# A fitted model's guesses for materials that may not exist (not first-principles results)

Y4Pd12P (Im-3m)
functional: ML-r2SCAN meta-GGA
density of states at the Fermi energy: 0.20 per eV per atom

Ag8Te (P2/c)
functional: ML-r2SCAN meta-GGA
density of states at the Fermi energy: 0.23 per eV per atom

Zr2Sc24Si3Te9P11 (P63/mmc)
functional: ML-r2SCAN meta-GGA
density of states at the Fermi energy: 0.40 per eV per atom

ZrRhSn2 (Cmcm)
functional: ML-r2SCAN meta-GGA
density of states at the Fermi energy: 0.42 per eV per atom

YHfZr2P4 (P2/m)
functional: ML-r2SCAN meta-GGA
density of states at the Fermi energy: 0.40 per eV per atom

Zr5Pd4Ni (P4/mmm)
functional: ML-r2SCAN meta-GGA
density of states at the Fermi energy: 0.9 per eV per atom

Na6Mg3ZrRu3Pt (Cmmm)
functional: ML-r2SCAN meta-GGA
density of states at the Fermi energy: 0.45 per eV per atom

NiZr4Te8 (P-3m1)
functional: ML-r2SCAN meta-GGA
density of states at the Fermi energy: 0.37 per eV per atom

LaPd6Si4 (P-6m2)
functional: ML-r2SCAN meta-GGA
density of states at the Fermi energy: 0.40 per eV per atom

Ba3Mg7Hg3Pd2Au3 (Amm2)
functional: ML-r2SCAN meta-GGA
density of states at the Fermi energy: 0.47 per eV per atom

ordered Sr0.5Ca0.5AuSb (P-3m1)
functional: ML-r2SCAN+rVV10
density of states at the Fermi energy: 0.034 per eV per atom

Sc2ZrAg9 (R-3m)
functional: ML-r2SCAN meta-GGA
density of states at the Fermi energy: 0.7 per eV per atom

Y6Al9Se8S4 (P-3m1)
functional: ML-r2SCAN meta-GGA
density of states at the Fermi energy: 0.21 per eV per atom

Au2Sb (C2/m)
functional: ML-r2SCAN meta-GGA
density of states at the Fermi energy: 0.35 per eV per atom

Ga3Tl (P4/mmm)
functional: ML-r2SCAN meta-GGA
density of states at the Fermi energy: 0.38 per eV per atom

Rh6Ag2Sn (C2/m)
functional: ML-r2SCAN meta-GGA
density of states at the Fermi energy: 1.0 per eV per atom